Learned estimates of DFT results for real and hypothetical materials (not first-principles results)

We ran ML-r²SCAN on H64HfSn15 [P1, #1] and found that its mean electron mass is 2.13 m_e. When LaGdCuTiO6 [Pc] is calculated with ML-r²SCAN+U, the mean electron mass is 4.1 m_e. When Li2GdH14C7O14 [Pc, #7] is calculated with ML-r²SCAN+rVV10, the mean electron mass is 12.9 m_e. When EuHfO8P2 [C2/m, #12] is calculated with ML-r²SCAN, the mean electron mass is 1.13 m_e. We ran ML-r²SCAN+rVV10 on InBr2 [Pnna] and found that its mean electron mass is 0.80 m_e. When HfMnNa2S4 [P2/m, #10] is calculated with ML-r²SCAN, the mean electron mass is 0.61 m_e. When MoSb2O6 [Aea2] is calculated with ML-r²SCAN, the mean electron mass is 1.76 m_e. We ran ML-r²SCAN+rVV10 on K6Ga2Sn3 [C2/c] and found that its mean electron mass is 0.76 m_e. When HfO4RaSr [P212121, #19] is calculated with ML-r²SCAN, the mean electron mass is 0.62 m_e. We ran ML-r²SCAN+rVV10 on C5H5BrN2 [P21/c] and found that its mean electron mass is 4.6 m_e. When SrCa3Mn8O16 [P1] is calculated with ML-r²SCAN+U, the mean electron mass is 2.57 m_e. We ran ML-r²SCAN+rVV10 on Cs4EuGe2Se6 [C2, #5] and found that its mean electron mass is 0.83 m_e. We ran ML-r²SCAN on CaGeN3NaSr [C2/m, #12] and found that its mean electron mass is 0.34 m_e. When Zn2PaPuO8 [Cmmm] is calculated with ML-r²SCAN, the mean electron mass is 9.6 m_e. We ran ML-r²SCAN on CaCu2O4Zr [Pbcm, #57] and found that its mean electron mass is 1.01 m_e. We ran ML-r²SCAN+rVV10 on GeNa2S2Te [Imm2, #44] and found that its mean electron mass is 0.48 m_e. We ran ML-r²SCAN+rVV10 on C2Cl3N2Rb [Pmmn, #59] and found that its mean electron mass is 2.30 m_e. We ran ML-r²SCAN+rVV10 on AsHgPSr2 [Cmc21, #36] and found that its mean electron mass is 0.122 m_e. When ordered Cs0.8K0.2H [I4/m, #87] is calculated with ML-r²SCAN+rVV10, the mean electron mass is 0.53 m_e. When Br4I2K2Zr [I4/mmm, #139] is calculated with ML-r²SCAN+rVV10, the mean electron mass is 1.80 m_e. When CoMnNiO6Zn3 [C2, #5] is calculated with ML-r²SCAN+U, the mean electron mass is 0.39 m_e. We ran ML-r²SCAN+rVV10 on C10H13CuN3O7 [P-1, #2] and found that its mean electron mass is 20.9 m_e. We ran ML-r²SCAN on AgCu2F8 [P21/c, #14] and found that its mean electron mass is 5.2 m_e. We ran ML-r²SCAN on Ca12Hf3ZrO20 [P-1] and found that its mean electron mass is 0.85 m_e.